Estimated by a model fitted to DFT

CaZn2As2(0001) on an AlF3(01-12) substrate; estimated r²SCAN+rVV10; work of separation (WoS): 0.32 J/m²
Cu(110) on a Hf5Te4(100) substrate; estimated r²SCAN+rVV10; work of separation (WoS): 1.32 J/m²
NbSe3(001) on a Ni3Se2(11-20) substrate; estimated r²SCAN+rVV10; work of separation (WoS): 1.83 J/m²
MnIr(110) on a Ti3Ge(110) substrate; estimated r²SCAN+rVV10; work of separation (WoS): 3.96 J/m²